Rough figures, taken from calculations and perturbed at random

hexagonal La2O3 [P-3m1], diffusion of lanthanum-site magnesium via lanthanum vacancies, charge state -4 by approximate r2SCAN (remark: The guest and the vacancy have formal charges of one sign, so they may repel, and be kept together only by the definition) -> migration barrier in the (0 0 1) plane 1.55 eV